Estimated by a model fitted to DFT

ML-predicted DFT-HSE06 run on c-indium oxide, defect pair of the Na interstitial and an O interstitial finished: E_bind (positive = bound) for EF = Ev + Eg/2 = 0.28 eV
ML-predicted DFT-HSE06 run on h-boron nitride (P6₃/mmc, No. 194), defect pair of a Ba atom occupying a B lattice site and a Zn atom occupying a B lattice site finished: E_bind (positive = bound) for (Ba_{B}–Zn_{B})⁰ formed from Ba_{B}¹⁺ + Zn_{B}¹⁻ = 1.9 eV
ML-estimated DFT-HSE06 run on IGZO (P2/m, No. 10), defect pair of a F atom occupying an O lattice site and an Y atom occupying a Zn lattice site, ordered alloy structure finished: E_bind (positive = bound) for (F_{O}–Y_{Zn})²⁺ formed from F_{O}¹⁺ + Y_{Zn}¹⁺ = -0.27 eV
ML-predicted DFT-HSE06 run on quartz (silica) (P3₂21, No. 154), defect pair of a Mg atom occupying a Si lattice site and a missing Si atom finished: E_bind (positive = bound) for EF = Ev + Eg/2 = 2.12 eV
estimated DFT-HSE06 run on beta-silicon nitride (P6₃/m, No. 176), defect pair of a La atom occupying a Si lattice site and the H interstitial finished: E_bind (positive = bound) for (La_{Si}–Hᵢ)⁰ formed from La_{Si}¹⁻ + Hᵢ¹⁺ = 1.61 eV
surrogate DFT-HSE06 run on monoclinic zirconia, defect pair of a B atom occupying a Zr lattice site and a Mg atom occupying a Zr lattice site finished: E_bind (positive = bound) for (B_{Zr}–Mg_{Zr})¹⁺ formed from B_{Zr}¹⁺ + Mg_{Zr}⁰ = 1.43 eV
surrogate DFT-HSE06 run on zinc-blende indium phosphide, defect pair of a Ge atom occupying an In lattice site and a Lu atom occupying an In lattice site finished: E_bind (positive = bound) for (Ge_{In}–Lu_{In})¹⁺ formed from Ge_{In}¹⁺ + Lu_{In}⁰ = 0.02 eV
estimated DFT-HSE06 run on MgO (Fm-3m), C on O's site next to Sr on Mg's site finished: E_bind (positive = bound) for neutral pair from neutral constituents = 0.34 eV
ML-predicted DFT-HSE06 run on theta-alumina, defect pair of a La atom occupying an Al lattice site and a Si atom occupying an Al lattice site finished: E_bind (positive = bound) for (La_{Al}–Si_{Al})¹⁺ formed from La_{Al}⁰ + Si_{Al}¹⁺ = 0.22 eV
surrogate DFT-HSE06 run on monoclinic hafnium oxide (P2₁/c, No. 14), defect pair of an In atom occupying a Hf lattice site and the Ni interstitial finished: E_bind (positive = bound) for neutral pair from neutral constituents = 3.32 eV
ML-predicted DFT-HSE06 run on β-gallium oxide, defect pair of an I atom occupying an O lattice site and a Ni atom occupying a Ga lattice site finished: E_bind (positive = bound) for (I_{O}–Ni_{Ga})²⁺ formed from I_{O}¹⁺ + Ni_{Ga}¹⁺ = 0.83 eV
ML-DFT-HSE06 run on Si2N2O (Cmc21), B on Si's site next to F on N's site finished: E_bind (positive = bound) for neutral pair from neutral constituents = 3.92 eV
ML-DFT-HSE06 run on c-silicon, defect pair of Co at a substitutional site and the Co interstitial finished: E_bind (positive = bound) for EF = Ev + Eg/2 = 0.8 eV
estimated DFT-HSE06 run on CuAu-I ordered GaInAs₂, defect pair of a C atom occupying an As lattice site and a W atom occupying a Ga lattice site, ordered alloy structure finished: E_bind (positive = bound) for (C_{As}–W_{Ga})⁰ formed from C_{As}¹⁻ + W_{Ga}¹⁺ = 0.44 eV
ML-estimated DFT-HSE06 run on 4H-silicon carbide, defect pair of a vanadium atom occupying a Si lattice site and the Cu interstitial finished: E_bind (positive = bound) for (vanadium_{Si}–Cuᵢ)²⁺ formed from vanadium_{Si}¹⁺ + Cuᵢ¹⁺ = 0.22 eV
estimated DFT-HSE06 run on zircon-type hafnium silicate, defect pair of a P atom occupying a Hf lattice site and a Ta atom occupying a Si lattice site finished: E_bind (positive = bound) for (P_{Hf}–Ta_{Si})⁴⁻ formed from P_{Hf}³⁻ + Ta_{Si}¹⁻ = 1.36 eV